Approximate values: calculated results with some random noise added.

The shift of the electron barrier obtained with approximate r2SCAN (VASP, relaxed) for tin replacing silicon at site 3 (surrounded by 1 Ti and 4 Si) in atomic plane 2 of sample 1 of an amorphous Ti0.62Si0.38 contact on silicon is about 0.0 eV.
If approximate r2SCAN (Ansatz, on a learned potential's structure, mesh ang: 32) is used for the Rh Σ9(221) GB + C (interstitial, site 1), the resulting segregation energy per defect is 0.34 eV.
For a nearest-neighbor Ge_Zr–C_O pair in monoclinic ZrO2, the transition level above valence band (+2/-2) expected from approximate r2SCAN is 2.5 eV.
When In in place of Ge or Si at the interface of Ge on Si0.25Ge0.75(001) (0.79×10¹⁴ per cm²) (remark: the alloy is an ordered stand-in) is treated with approximate r2SCAN, the segregation energy (from the interior of Si0.25Ge0.75) is -0.10 eV.
As for V_N-mediated C_N diffusion in AlN (net charge 0), the upper bound on the migration barrier (in all three dimensions) with approximate r2SCAN comes out at 5.15 eV.
The approximate r2SCAN data give the metastable transition level above valence band (+3/+2) for a nearest-neighbor N_O–F_O pair in ordered Hf0.5Zr0.5O2 (Pc, an ordered alloy) as 0.2 eV.
System: N on O's site next to Sn on Si's site in α-quartz SiO2 (P3221); functional: approximate r2SCAN; lowest energy found relative to the nearest pair (charge -1, 3.62 Å apart): -0.46 eV.
For a nearest-neighbor P_Ge–In_Ge pair in Ge, the binding energy (positive if they attract) (between neutral defects) at the approximate HSE06 level of theory is 1.98 eV.
What does approximate r2SCAN give for the segregation energy (from the interior of Si) of Sb in place of Ge or Si at the interface of Ge on Si(001) (0.84×10¹⁴ per cm²)? about 0.06 eV.
